Surrogate-model predictions

1. CdAs2 (110) with a Hf3Ge2 (100) overlayer: ML-estimated r²SCAN+rVV10 (remark: this method failed a lab check: work of separation) work of separation per unit area 2.11 J m⁻²
2. Ge4As2Te7 (0001) with a Mg (0001) overlayer: ML-estimated r²SCAN+rVV10 (remark: this method failed a lab check: work of separation) work of separation per unit area 0.65 J m⁻²
3. HfRu (111) with a Pd3Te2 (010) overlayer: ML-estimated r²SCAN+rVV10 work of separation per unit area 3.48 J m⁻²
4. Ru (0001) on top of PbF2 (110) (fluorite structure): ML-estimated r²SCAN+rVV10 (remark: this method failed a lab check: a work of adhesion's change between two substrates) interface separation energy 0.93 J m⁻²
5. Bi (01-12) with a Zr5Si3 (10-10) overlayer: ML-estimated r²SCAN+rVV10 work of separation per unit area 2.38 J m⁻²
6. Cu (001) on top of HfN (110) (rock salt structure): ML-estimated r²SCAN+rVV10 (remark: this method has passed no lab check, and failed one on pairs that react) interface separation energy 3.02 J m⁻²
7. Ti (10-11) with a TaSb2 (20-1) overlayer: ML-estimated r²SCAN+rVV10 work of separation per unit area 2.97 J m⁻²
8. Mo3Ge (100) with an Ag (111) overlayer: ML-estimated r²SCAN+rVV10 work of separation per unit area 2.47 J m⁻²
9. P-6m2 TaN(10-10) on Pm-3m TiRe(110): ML-estimated r²SCAN+rVV10 work of separation per unit area 3.78 J m⁻²
10. Pd (001) on top of Bi2O3 (−101) (bismite structure): ML-estimated r²SCAN+rVV10 (remark: this method failed a lab check: a work of adhesion's change between two substrates) interface separation energy 1.24 J m⁻²
11. Fm-3m ThSe(100) on Im-3m Na(110): ML-estimated r²SCAN+rVV10 work of separation per unit area 0.42 J m⁻²
12. Sn (110) with a PtTe (0001) overlayer: ML-estimated r²SCAN+rVV10 work of separation per unit area 0.7 J m⁻²